Output of a DFT surrogate for real and hypothetical materials (not simulated directly)

According to ML-r²SCAN+rVV10 with HSE06 band edges, 1L-MoSi2N4 contacted by Ag(111) (remark: this method failed a lab check) has an n-SBH of 0.12 eV.
According to ML-r²SCAN+rVV10 with HSE06 band edges, 1L-arsenene contacted by Sn(101) (remark: this method failed a lab check) has an n-SBH of 0.70 eV.
At the ML-r²SCAN+rVV10 with HSE06 band edges level, monolayer MoSSe (S side down) on Mo(110) (remark: this method failed a lab check) shows an n-SBH of 0.65 eV.
At the ML-r²SCAN+rVV10 with HSE06 band edges level, monolayer BiOI on PdBi2 (remark: this method failed a lab check) shows an n-SBH of -0.48 eV.
According to ML-r²SCAN+rVV10 with HSE06 band edges, 1L-WSSe (S side down) contacted by NiSi2(110) (remark: this method failed a lab check) has an n-SBH of 0.87 eV.
At the ML-r²SCAN+rVV10 with HSE06 band edges level, 1L-MoTe2 contacted by Pt3Sn(111) (remark: this method failed a lab check) shows an n-SBH of 0.67 eV.
At the ML-r²SCAN+rVV10 with HSE06 band edges level, monolayer MoSe2 on PdBi2 (remark: this method failed a lab check) shows an n-SBH of 0.39 eV.
At the ML-r²SCAN+rVV10 with HSE06 band edges level, 1L-α-In2Se3 (tetrahedral In down) contacted by Mo(111) (remark: this method failed a lab check) shows an n-SBH of 0.39 eV.
At the ML-r²SCAN+rVV10 with HSE06 band edges level, 1L-WSi2N4 contacted by Ga(010) (remark: this method failed a lab check) shows an n-SBH of 1.43 eV.
According to ML-r²SCAN+rVV10 with HSE06 band edges, 1L-phosphorene contacted by Y(0001) (remark: this method failed a lab check) has an n-SBH of 0.70 eV.
At the ML-r²SCAN+rVV10 with HSE06 band edges level, 1L-SnO contacted by 1T-TaSe2 (remark: this method failed a lab check) shows an n-SBH of 2.66 eV.
At the ML-r²SCAN+rVV10 with HSE06 band edges level, 1L-phosphorene contacted by Ni(111) (remark: this method failed a lab check) shows an n-SBH of 0.57 eV.
At the ML-r²SCAN+rVV10 with HSE06 band edges level, monolayer Sb2Te3 on As(01-12) (remark: this method failed a lab check) shows an n-SBH of -0.04 eV.
At the ML-r²SCAN+rVV10 with HSE06 band edges level, monolayer WSi2N4 on Cu(110) (remark: this method failed a lab check) shows an n-SBH of 0.46 eV.
According to ML-r²SCAN+rVV10 with HSE06 band edges, monolayer GaTe on CoSi2(111) (remark: this method failed a lab check) has an n-SBH of 1.27 eV.
At the ML-r²SCAN+rVV10 with HSE06 band edges level, 1L-BiOBr contacted by TaS2 (remark: this method failed a lab check) shows an n-SBH of 1.23 eV.
At the ML-r²SCAN+rVV10 with HSE06 band edges level, monolayer WSe2 on RuO2(110) (remark: this method failed a lab check) shows an n-SBH of 1.63 eV.
According to ML-r²SCAN+rVV10 with HSE06 band edges, monolayer HfSe2 on In(001) (remark: this method failed a lab check) has an n-SBH of 0.21 eV.
At the ML-r²SCAN+rVV10 with HSE06 band edges level, monolayer SnSe on Zn(10-10) (remark: this method failed a lab check) shows an n-SBH of 0.74 eV.
According to ML-r²SCAN+rVV10 with HSE06 band edges, 1L-Bi2Se3 contacted by Pd(100) (remark: this method failed a lab check) has an n-SBH of -0.47 eV.
At the ML-r²SCAN+rVV10 with HSE06 band edges level, 1L-α-In2Se3 (tetrahedral In down) contacted by Cu(110) (remark: this method failed a lab check) shows an n-SBH of 0.17 eV.
At the ML-r²SCAN+rVV10 with HSE06 band edges level, 1L-BiOCl contacted by Sb(0001) (remark: this method failed a lab check) shows an n-SBH of -0.04 eV.
At the ML-r²SCAN+rVV10 with HSE06 band edges level, 1L-HfS2 contacted by Au(110) (remark: this method failed a lab check) shows an n-SBH of 0.29 eV.
According to ML-r²SCAN+rVV10 with HSE06 band edges, 1L-HfS2 contacted by NbN(100) (remark: this method failed a lab check) has an n-SBH of 0.25 eV.
According to ML-r²SCAN+rVV10 with HSE06 band edges, 1L-HfSe2 contacted by IrTe2 (remark: this method failed a lab check) has an n-SBH of 0.30 eV.
According to ML-r²SCAN+rVV10 with HSE06 band edges, 1L-SnS2 contacted by Al(100) (remark: this method failed a lab check) has an n-SBH of 0.71 eV.
According to ML-r²SCAN+rVV10 with HSE06 band edges, 1L-SnS2 contacted by As(0001) (remark: this method failed a lab check) has an n-SBH of 0.20 eV.
According to ML-r²SCAN+rVV10 with HSE06 band edges, 1L-WSi2N4 contacted by AuIn2(111) (remark: this method failed a lab check) has an n-SBH of 0.87 eV.
According to ML-r²SCAN+rVV10 with HSE06 band edges, 1L-PtSe2 contacted by RuAl(110) (remark: this method failed a lab check) has an n-SBH of 1.11 eV.
At the ML-r²SCAN+rVV10 with HSE06 band edges level, 1L-Bi2Te3 contacted by ZrSiS (remark: this method failed a lab check) shows an n-SBH of -0.26 eV.
At the ML-r²SCAN+rVV10 with HSE06 band edges level, 1L-α-In2Se3 (octahedral In down) contacted by Fe(110) (remark: this method failed a lab check) shows an n-SBH of 0.01 eV.